Estimates, from a fitted model

Table. ML-estimated C12 [GPa].
Mn2.4Nb0.6 is 45.7
AuHf3 is 78
molybdenum monocarbide (MoC) is 225
Co2Se is 79
Zn2Mn is 67
Al3Co0.1Cu1.9 is 81
WGdTe4 is 20.1
GdSm3 is 24.2
Tl4Mn3Cl12 is 14.9
Mo2AgAlEu2O9 is 82
BaSn2.38In0.62 [P63/mmc] is 27.4
H0.79Mn0.21 is 27.9
Cu0.095Mg0.855O is 90
Si3Ni5 is 151
Sr3NdInO6 is 74
LiI0.97Cl0.03 is 14.5